Machine-learning estimates, not calculations

Compound; Functional; Remark; Result
Fe(110) coating on tugarinovite-type MoO2(100); ML-predicted r²SCAN+rVV10; this method has passed no lab check, and failed one on pairs that react; work of interfacial separation per unit area 2.62 J m-2
cubic Ba3SnO(100) on antiperovskite K3OI(100); ML-predicted r²SCAN+rVV10; this method failed a lab check: work of separation; interface separation energy 1.35 J m-2